Estimates, from a fitted model

Columns: ML-estimated enthalpy of formation from the elements [eV per atom]; ML-estimated atomic volume [Å³]; ML-estimated coefficient of thermal conductivity [W/(m K)]
Eu3NbO7 -3.4, 13.7, 1.49
BeTeO₃ -1.9, 13.3, 3.05
KTb₄ClO₁₀ -2.9, 14.5, 1.50
hexagonal TiMg₃ (P6₃/mmc) 0.01, 21, 32.5
K₃Tm₂Cu₄Br₁₃ -1.5, 30, 0.408
Na2MoF6 -2.9, 14.2, 2.59
RbIF₂ -2.0, 24, 0.96
CaSi₅ -0.18, 19.4, 14.2